Rough figures, taken from calculations and perturbed at random

formula  space group  case  theory  remark  result
cubic BAs  -  Si_As-V_As complex  approximate HSE06  Si_As–v_As(-1) can rearrange into a lower defect; Si_As–v_As(-2) can rearrange into a lower defect  position of the -1/-2 level above the VBM 1.66 eV
alpha-quartz SiO2  P3221  complex of a vacant O site and a H_i interstitial  approximate HSE06  v_O–H_i(+3) is lower with its parts further apart; v_O–H_i(+3) may not be converged  binding energy (positive if they attract) (v_O(+2) + H_i(+1) → v_O–H_i(+3)) -1.58 eV